Task: estimate the ML-DFT-r2SCAN result for LuTiCP (space group No. 1).
Answer: lowest of the three principal unscreened plasma energies 1.68 eV

Q: What does ML-r2SCAN+U give for cubic perovskite CsMgF3?
A: The heat capacity per unit mass at constant volume and 298 K is 0.522 J/(g K).

Q: What does ML-DFT-r2SCAN give for KAgZn6 (space group No. 123)?
A: The ε″ (interband, 0.5 eV) is 75.

Task: estimate the ML-DFT-r2SCAN result for Mn4AlGe3 (space group No. 162).
Answer: (ρλ)_max (worst transport axis) 24.2 ×10⁻¹⁶ Ω m²

Task: estimate the ML-DFT-r2SCAN result for Ba2CaAg3Sn4 (space group No. 115).
Answer: total DOS at the Fermi energy calculated with SOC 0.538 per eV per atom

Q: What does ML-r2SCAN and HSE06 give for Sr2RuO5 (space group No. 19)?
A: The total IR intensity is 6180 km/mol.

Q: What does ML-DFT-r2SCAN give for Ga8As (space group I4/mmm)?
A: The ε″ (interband, 2 eV) is 24.0.

Q: What does ML-DFT-r2SCAN give for VRh3As (space group No. 74)?
A: The dielectric loss factor ε″ at 633 nm wavelength is 35.9.

Task: estimate the ML-r2SCAN+rVV10 result for hexagonal titanium(0001) grown on cubic zirconia(111).
Answer: interface dipole potential 1.15 eV

Task: estimate the ML-DFT-r2SCAN result for Mg2Cu3Zn (space group No. 189).
Answer: wavelength of the reflectance dip 503 nm

Task: estimate the ML-DFT-r2SCAN result for AuGeP (space group No. 5) (evaluated at temperature T = 300 K).
Answer: off-diagonal contribution to lattice thermal conductivity in percent 0.0

Task: estimate the ML-DFT-r2SCAN result for GdAl(BO3)2 (space group R-3).
Answer: average energy of the polar longitudinal-optic modes 68.2 meV